According to ML-DFT (r2SCAN), NaIrCdH6 (sodium iridium cadmium hydride) (F-43m, no. 216) has an effective hole mass of 1.9 m_0.